Estimated by a model fitted to DFT

surrogate r2SCAN+rVV10 predicts that Pmmn Cu3Sn(001) on I41/amd ThCl4(101) (remark: this method failed a lab check: work of separation) has a work of separation (WoS) of 0.33 J m-2.

surrogate r2SCAN+rVV10 gives P63/mmc AgAlO2(10-10) grown on P-3m1 SnS2(0001) a work of separation (WoS) of 0.32 J m-2.

surrogate r2SCAN+rVV10 predicts that P42/mnm Ti2N(111) grown on P21/m TiS3(10-1) (remark: this method failed a lab check: work of separation) has a work of separation (WoS) of 4.15 J m-2.

surrogate r2SCAN+rVV10 predicts that P63/mmc NiSb(10-10) grown on P63/mmc Mg(0001) has a work of separation (WoS) of 1.36 J m-2.